Surrogate-model predictions

Task: estimate the ML-estimated hybrid DFT (HSE06) result for Sc on Hf's site next to interstitial Li in HfO2 (Pca21) (remark: shallow levels aren't counted).
Answer: (2−/0) thermodynamic transition level above the valence band edge 5.71 eV